Property summary for La2Fe2CoPS9: ML-estimated C12, 63 gigapascals. Property summary for Nd0.9S0.1: ML-estimated C12, 26.2 gigapascals.